These calculated values have been blurred a little, so none is exact

Task: estimate the approximate HSE06 result for an interstitial N atom paired with a single S atom replacing O at nearest-neighbour distance in monoclinic HfO2 (remark: S_O–N_i(+1) can rearrange into a lower defect; S_O–N_i(-1) can rearrange into a lower defect; S_O–N_i can rearrange into a lower defect; a level of S_O–N_i may be missing).
Answer: transition level below conduction band (+1/-1) 2.27 eV

Task: estimate the approximate HSE06 result for the 1NN complex of Ti substituting for Zr with Ca substituting for Zr in monoclinic ZrO2.
Answer: binding energy for E_F pinned at mid-gap 0.41 eV